| compound | method | remark | p-type Schottky barrier height [eV] |
|---|---|---|---|
| I4/mmm WSi$_2$(110)/Pnma BiF$_3$(010) | ML-r2SCAN+rVV10 with HSE06 band edges | this method failed a lab check | 4.50 |